Estimated by a model fitted to DFT

At the surrogate r2SCAN+rVV10 level, B2 SmRh(100) on top of pyrochlore Bi<sub>2</sub>Ru<sub>2</sub>O<sub>7</sub>(100) shows a work of separation (WoS) of 4.46 J/m^2.

According to surrogate r2SCAN+rVV10, cubic Ba<sub>3</sub>SnO(111) on top of cubic GaAs(111)A (remark: this method failed a lab check: work of separation) has a work of separation (WoS) of 1.66 J/m^2.

At the surrogate r2SCAN+rVV10 level, tetragonal Hf<sub>2</sub>Ge(112) on top of orthorhombic WTe<sub>2</sub>(001) shows a work of separation (WoS) of 1.2 J/m^2.

According to surrogate r2SCAN+rVV10, cubic LuMg(110) on top of orthorhombic CoB(001) has a work of separation (WoS) of 4.09 J/m^2.

According to surrogate r2SCAN+rVV10, cubic PbS(100) on top of orthorhombic Ba<sub>2</sub>ZnAs<sub>2</sub>(010) has a work of separation (WoS) of 0.75 J/m^2.

At the surrogate r2SCAN+rVV10 level, Ce(111) on MoB2(10−14) (rhombohedral MoB2 structure) (remark: this method has passed no lab check, and failed one on pairs that react) shows an interfacial cleavage energy of 3.51 J/m^2.

At the surrogate r2SCAN+rVV10 level, Pm-3m LaB6(111) on P6/mmm TiB2(0001) shows a work of separation (WoS) of 4.08 J/m^2.

At the surrogate r2SCAN+rVV10 level, cubic ErSb(100) on top of spinel ZnCr<sub>2</sub>O<sub>4</sub>(100) (remark: this method failed a lab check: work of separation) shows a work of separation (WoS) of 2.07 J/m^2.

According to surrogate r2SCAN+rVV10, tetragonal MoSi<sub>2</sub>(110) on top of tetragonal Sr<sub>3</sub>Ti<sub>2</sub>O<sub>7</sub>(001) (remark: this method failed a lab check: work of separation) has a work of separation (WoS) of 1.07 J/m^2.

At the surrogate r2SCAN+rVV10 level, L12 ThRh<sub>3</sub>(100) on top of cubic Laves phase LuIr<sub>2</sub>(100) shows a work of separation (WoS) of 4.46 J/m^2.

According to surrogate r2SCAN+rVV10, tetragonal Ta<sub>2</sub>Ni(110) on top of orthorhombic Ca<sub>3</sub>VN<sub>3</sub>(010) (remark: this method failed a lab check: work of separation) has a work of separation (WoS) of 2.83 J/m^2.

According to surrogate r2SCAN+rVV10, orthorhombic Sc<sub>2</sub>Se<sub>3</sub>(001) on top of monoclinic Lu<sub>2</sub>WO<sub>6</sub>(001) has a work of separation (WoS) of 1.48 J/m^2.

According to surrogate r2SCAN+rVV10, rhombohedral Ni<sub>3</sub>C(10-14) on top of tetragonal K<sub>2</sub>PdCl<sub>4</sub>(001) (remark: this method failed a lab check: work of separation) has a work of separation (WoS) of 1.27 J/m^2.

According to surrogate r2SCAN+rVV10, Ti-ended 312 MAX-structured Ti<sub>3</sub>SiC<sub>2</sub>(0001) with a Ce(111) overlayer (remark: this method has passed no lab check, and failed one on pairs that react) has an interfacial cleavage energy of 2.9 J/m^2.

At the surrogate r2SCAN+rVV10 level, P63/mmc Ti(10-11) on P63/mmc Os(10-11) shows a work of separation (WoS) of 6.64 J/m^2.

At the surrogate r2SCAN+rVV10 level, cubic ScPtSb(100) on top of tetragonal Bi<sub>2</sub>OS<sub>2</sub>(001) shows a work of separation (WoS) of 0.87 J/m^2.

At the surrogate r2SCAN+rVV10 level, rhombohedral Bi<sub>4</sub>Se<sub>3</sub>(0001) on top of SiO<sub>2</sub>(110) [I-42d] (remark: this method failed a lab check: work of separation) shows a work of separation (WoS) of 0.68 J/m^2.

According to surrogate r2SCAN+rVV10, tetragonal La<sub>2</sub>O<sub>2</sub>Te(101) on top of orthorhombic BaCl<sub>2</sub>(001) has a work of separation (WoS) of 0.5 J/m^2.

According to surrogate r2SCAN+rVV10, PrCuS2(001) [P2_1/c] with a Hf5Si3(10-11) [P6_3/mcm] overlayer (remark: this method failed a lab check: work of separation) has a work of separation (WoS) of 2.24 J/m^2.

According to surrogate r2SCAN+rVV10, Pm-3m TmMg(110) on I41/a BaMoO4(101) (remark: this method failed a lab check: work of separation) has a work of separation (WoS) of 1.17 J/m^2.

At the surrogate r2SCAN+rVV10 level, cubic RuSi(110) on top of cubic ZnS(110) shows a work of separation (WoS) of 1.22 J/m^2.

At the surrogate r2SCAN+rVV10 level, CuAu-I-type MnPt(101) on top of orthorhombic Al<sub>4</sub>CO<sub>4</sub>(010) (remark: this method failed a lab check: work of separation) shows a work of separation (WoS) of 1.25 J/m^2.

At the surrogate r2SCAN+rVV10 level, cubic YZn(100) on top of tetragonal Sr<sub>2</sub>TiO<sub>4</sub>(001) (remark: this method failed a lab check: work of separation) shows a work of separation (WoS) of 1.47 J/m^2.

According to surrogate r2SCAN+rVV10, orthorhombic Ru<sub>5</sub>Si<sub>3</sub>(100) on top of trigonal GaPO<sub>4</sub>(0001) (remark: this method failed a lab check: work of separation) has a work of separation (WoS) of 2.22 J/m^2.